Approximate values: calculated results with some random noise added.

Note on an O self-interstitial next to an O self-interstitial (O$_{\mathrm{i}}$–O$_{\mathrm{i}}$) in o-hafnium(IV) oxide (Pca2$_{1}$, orthorhombic): metastable E$_{c}$ − ε(0/+1) with approximate HSE06 is 5.1 eV.
For the CdTe(001)/NiGa interface (remark: this method failed a lab check: a barrier's change between two contacts on one III–V crystal; this method failed a lab check: a barrier's change between two nitrides or other such compounds on Si or Ge), approximate r2SCAN with HSE06 band edges gives the φ$_{Bp}$ as -0.02 eV.
We report the approximate r2SCAN (Ansatz, on VASP's structure, spin orbit: False) electron barrier height shift for Sn substituting for Si in atomic layer 1 of the interface between amorphous Mo$_{0.33}$Si$_{0.67}$ and Si (site 1, coordinated by 1 Mo and 4 Si, sample 2) as -0.1 eV.
Within the approximate r2SCAN+rVV10 with HSE06 band edges approximation, the conduction band offset (HfSe$_{2}$ relative to Mo$_{0.5}$W$_{0.5}$Te$_{2}$) for HfSe2 on Mo0.5W0.5Te2 takes the value -0.7 eV.
